Estimated by a model fitted to DFT

{"compound": "Pnma SrRuO3(010) on Fm-3m Co2MnGa(110)", "method": "ML-estimated r2SCAN+rVV10", "work of interfacial separation [J/m^2]": 3.5}
{"compound": "Fm-3m Al(100) on R-3m CsICl2(11-20)", "method": "ML-estimated r2SCAN+rVV10", "remark": "this method failed a lab check: work of separation", "work of interfacial separation [J/m^2]": 0.46}